crystal & symmetry & functional & estimated band-gap energy [eV] \\
\hline
orthorhombic BaCu2HfSe4 & I222 & ML-HSE & 1.9 \\
monoclinic BaMgGaCuS4 & Pm & ML-HSE & 2.2 \\
tetragonal Mg2AsN3 & P42/mnm & ML-HSE & 3.5 \\
monoclinic Na2Ca7Ir21S2 & C2 & ML-G0W0 with spin-orbit coupling & 0.4 \\
W5OsSi2 & P4mm & ML-HSE & 0.0 \\
tetragonal Al2VO4 & P4122 & ML-HSE & 3.0 \\
monoclinic Cs6In3Ga2Sb3Cl24 & P21 & ML-DD-r2SCANH with spin-orbit coupling & 3.6 \\
orthorhombic VNbO5 & Pnma & ML-HSE & 3.3 \\